Learned estimates of DFT results for possibly hypothetical materials.

Q: What does ML-r2SCAN give for the Ba2 Ca1 O6 Re1(011) surface (P-1)?
A: The ionization potential is 1.8 eV.

Task: estimate the ML-r2SCAN result for the (10-2) surface of BiGaHfO5 (C2/c).
Answer: ionization potential 6.2 eV

Q: What does ML-r2SCAN+U give for the Cu1 Lu3 O5(0001) surface (P31m)?
A: The ionization potential is 5.3 eV.

Task: estimate the ML-r2SCAN result for the (010) surface of Li3Zn2TcO6 (C2/m).
Answer: ionization potential 4.4 eV